Approximate values from a learned model for known or invented materials (not simulated directly):

NiSb/GaAs(110) Schottky junction
functional: ML-r2SCAN
interfacial energy γ: 0.90 J m-2

Zn(0001) on Al2O3(100) (β-gallia type)
functional: ML-r2SCAN+rVV10
remark: this method failed a lab check
interfacial cleavage energy: 0.40 J m-2

ClCuH3O3Zn (space group P21/m, no. 11)
functional: ML-HSE06
predicted Eg: 4.00 eV

B6Ba6O18SiSr (space group R-3, no. 148), V_Ba, in the growth environment that most promotes this defect
functional: ML-r2SCAN with HSE06 band edges
remark: further charges may be stable
defect formation energy with EF halfway between the VBM and CBM: -0.34 eV

CsN10S2Sc5Y2 (space group P-3m1, no. 164)
functional: ML-r2SCAN+rVV10
bulk modulus B: 112 GPa

Ba3In/a-ZrO2 interface
functional: ML-r2SCAN
remark: a learned potential made the glass
W_sep (unrelaxed): 2.79 J m-2

WNi4/Ga2AsP(110) Schottky junction
functional: ML-r2SCAN with HSE06 band edges
remark: this method failed a lab check
ΦBn: 1.09 eV

Y2O3-doped SiO2 glass (9.3 mol% Y2O3)
functional: ML-r2SCAN
remark: a learned potential made the glass
formation energy per atom: -3.05 eV/atom

BRu2 (space group P-62m, no. 189)
functional: ML-r2SCAN
formation energy per atom: -0.09 eV/atom

Rb2O2 (space group P63/mmc), Rb migration by the interstitial mechanism, charge: 1, path: the easiest
functional: ML-HSE06 on a learned potential's paths
Em: 0.12 eV

ZnO-In2O3-SiO2-SnO2 glass (molar ratio 61.5:9.9:18.7:9.9)
functional: ML-r2SCAN+rVV10
remark: a learned potential made the glass
density (d): 5.38 g/cc

Br3CaCl4Mn2Rb (space group C2, no. 5)
functional: ML-r2SCAN+U+rVV10 and PBEsol+U
total (electronic + ionic) dielectric constant: 7.3

InGaAs2/a-Si0.8Ta0.2O1.53N0.38 interface
functional: ML-r2SCAN with hybrid band edges
remark: a learned potential made the glass; this method failed a lab check
conduction-band offset ΔEc (barrier for electrons): 3.09 eV

CsP2Se3 (space group C2/m, no. 12)
functional: ML-r2SCAN+rVV10
shear modulus of elasticity: 7.3 GPa

D03 LaMg3(100)/rhombohedral Sr3P2O8(0001) interface
functional: ML-r2SCAN+rVV10 with HSE06 band edges
remark: this method failed a lab check
ΦBn: 2.22 eV

film of cubic Lu2Ti2O7(110) on hexagonal InN(11-20)
functional: ML-r2SCAN+rVV10
remark: this method failed a lab check
work of separation (WoS): 1.15 J m-2

TiAl(101) on N-ended MoN(11−20) (δ-MoN structure)
functional: ML-r2SCAN+rVV10
remark: this method failed a lab check
interfacial cleavage energy: 3.53 J m-2

O28RuSi8Ti7 (space group P1, no. 1)
functional: ML-r2SCAN+U
average electron effective mass: 23.0 m_0

Pt, Cu as a dilute alloying solute
functional: ML-r2SCAN
heat of solution with respect to the pure elemental solute: -0.45 eV

AgMg(110) on calcite-type MgCO3(10−14)
functional: ML-r2SCAN+rVV10 with HSE06 band edges
ΦBn: 1.95 eV

cobalt containing dissolved magnesium at 600 kelvin
functional: ML-r2SCAN
GB segregation free energy: -0.53 eV

B15N30Si55 glass
functional: ML-r2SCAN
remark: a learned potential made the glass; the modulus is about 15% above a fully relaxed glass's
elastic modulus (E): 107 GPa

Cs4HgP2S8 (space group P-1)
functional: ML-r2SCAN+rVV10
valence-band hole effective mass: 4.7 m_0

Te68Ga21Ge11 glass
functional: ML-r2SCAN
remark: a learned potential made the glass
εs: 22.0